A fitted model's guesses for known or invented materials:

We ran ML-r2SCAN+rVV10 on melt-quenched amorphous Sb₅₉Bi₁₄S₂₇ (remark: a learned potential made the glass) and found that its average CN is 3.1.